Machine-learning estimates, not calculations

fluorite CaF2, P on F's site next to Sb on Ca's site
functional: ML-predicted HSE06
remark: shallow levels aren't counted
+3/+2 level, VBM-referenced: 3.08 eV

C [Fd-3m], substitutional Br on the C sublattice paired with substitutional Ga on the C sublattice
functional: ML-estimated HSE06
remark: shallow levels aren't counted
-1/-2 thermodynamic level (from VBM): 5.13 eV

wurtzite GaN [P63mc], substitutional phosphorus on the nitrogen sublattice beside manganese in place of one gallium atom
functional: surrogate HSE06
remark: shallow levels aren't counted
E(+1/0) − E_VBM: 1.03 eV

4H-SiC, Ni-on-C substitution as a nearest neighbour of substitutional O on the Si site
functional: estimated HSE06
remark: shallow levels aren't counted
-1/-2 level relative to the VBM: 2.6 eV

fluorite CeO2, Sc in place of one Ce atom beside Fe at a Ce site
functional: ML-HSE06
remark: shallow levels aren't counted
-2/-3 charge-state transition energy above the VBM: 2.63 eV

diamond cubic Si [Fd-3m], first-neighbour pair formed by the N_i defect and Sr at a site normally held by Si
functional: ML-estimated HSE06
remark: shallow levels aren't counted
ε(+1/0) above the valence band maximum: 0.5 eV

low quartz (SiO2), Li_Si-V_O complex
functional: ML-estimated HSE06
remark: shallow levels aren't counted
transition level above valence band (-1/-2): 5.35 eV

anatase TiO2, Sr occupying one Ti site paired with Mg at a site normally held by Ti at nearest-neighbour distance
functional: ML-estimated HSE06
remark: shallow levels aren't counted
transition level for -2/-4 relative to the VBM: 1.8 eV

rhombohedral LaAlO3, Ge_La-Zn_La complex
functional: surrogate HSE06
remark: shallow levels aren't counted
+2/+1 level relative to the VBM: 0.4 eV

θ-Al2O3 [C2/m], nearest-neighbour pair of Cu occupying one Al site and substitutional As on the Al site
functional: ML-predicted HSE06
remark: shallow levels aren't counted
transition level above valence band (-1/-2): 4.36 eV

bixbyite In2O3, Be_In-C_O pair
functional: ML-predicted HSE06
remark: shallow levels aren't counted
transition level for +5/+3 relative to the VBM: 1.94 eV

β-Ga2O3, I_O-S_O pair
functional: surrogate HSE06
remark: shallow levels aren't counted
location of ε(+5/+3) above the valence band edge: 0.87 eV

2H-AlN, B on Al's site next to interstitial Mn
functional: ML-HSE06
remark: shallow levels aren't counted
transition level above valence band (+1/0): 3.58 eV

HfZrO4 [Pc], single Cu atom replacing Hf paired with Ca on the Zr sublattice at nearest-neighbour distance, an ordered alloy
functional: ML-predicted HSE06
remark: shallow levels aren't counted
0/-1 charge-state transition energy above the VBM: 0.9 eV

wurtzite ZnO, substitutional Ge on the Zn sublattice beside Cl at an O site
functional: ML-HSE06
remark: shallow levels aren't counted
transition level for +3/+1 relative to the VBM: 1.71 eV

ferroelectric orthorhombic HfO2, Sr_Hf-Li_i complex
functional: surrogate HSE06
remark: shallow levels aren't counted
position of the -1/-3 level above the VBM: 5.7 eV

hexagonal GeO2, La in place of one Ge atom paired with Mg substituting for Ge
functional: estimated HSE06
remark: shallow levels aren't counted
(0/-1) level measured from the valence band maximum: 2.34 eV

baddeleyite (ZrO2), complex of As replacing an O atom and a V_O vacancy
functional: surrogate HSE06
remark: shallow levels aren't counted
position of the +7/+5 level above the VBM: 1.37 eV

zircon-type HfSiO4, W substituting for Hf paired with the Si vacancy
functional: ML-predicted HSE06
remark: shallow levels aren't counted
(+1/-2) level measured from the valence band maximum: 2.3 eV

zinc-blende ZnSe, C_i-Na_i pair
functional: ML-estimated HSE06
remark: shallow levels aren't counted
thermodynamic +3/+2 level above the valence band: 0.06 eV

β-Si3N4 [P63/m], substitutional Ca on the Si sublattice paired with a missing N atom
functional: estimated HSE06
remark: shallow levels aren't counted
+2/+1 charge-state transition energy above the VBM: 0.28 eV

cubic InP [F-43m], Sb on In's site next to Se on P's site
functional: ML-HSE06
remark: shallow levels aren't counted
+2/+1 ionization level above the VBM: 1 eV

zinc-blende AlAs [F-43m], N atom at an interstitial site beside an As vacancy
functional: estimated HSE06
remark: shallow levels aren't counted
transition level above valence band (+1/0): 0.6 eV

tetragonal SrTiO3, one Ni atom in place of a host Sr atom directly beside the Ba-on-Sr substitution
functional: ML-estimated HSE06
remark: shallow levels aren't counted
transition level above valence band (-1/-2): 3.21 eV

ZnTe [F-43m], N replacing a Te atom paired with Ni at a Zn site
functional: ML-predicted HSE06
remark: shallow levels aren't counted
transition level for -1/-2 relative to the VBM: 1.4 eV

zircon (ZrSiO4), one Ga atom in place of a host O atom and the O monovacancy on neighbouring sites
functional: estimated HSE06
remark: shallow levels aren't counted
position of the 0/-1 level above the VBM: 3.99 eV

bulk hexagonal BN, Ge_B-Cl_i complex
functional: ML-predicted HSE06
remark: shallow levels aren't counted
thermodynamic charge transition level (-1/-2) from the valence band: 4.56 eV

crystalline InGaZnO4, with Ga and Zn ordered in rows, Na_Zn-P_O pair
functional: surrogate HSE06
remark: shallow levels aren't counted
transition level above valence band (0/-1): 2.42 eV

zinc-blende GaAs [F-43m], N_As-Cu_i complex
functional: estimated HSE06
remark: shallow levels aren't counted
transition level for +1/-1 relative to the VBM: 1.14 eV

rock-salt MgO, Nb on Mg's site next to interstitial N
functional: surrogate HSE06
remark: shallow levels aren't counted
transition level above valence band (+4/+3): 0.61 eV

C-type Y2O3, Mo atom occupying an Y site paired with a H atom at an interstitial site
functional: ML-HSE06
remark: shallow levels aren't counted
transition level above valence band (+4/+3): 1.55 eV

2H-WSe2 [P63/mmc], single N atom replacing Se and In at a site normally held by W side by side
functional: surrogate HSE06
remark: shallow levels aren't counted
-2/-3 level relative to the VBM: 1.2 eV